- Cs2Hg(AlO3)2 [No. 60], (010)-oriented surface: ML-r²SCAN VBM depth below vacuum 3.97 eV
- Cu2C5NH4SCl [Pc], (010) surface: ML-r²SCAN VBM depth below vacuum 4.47 eV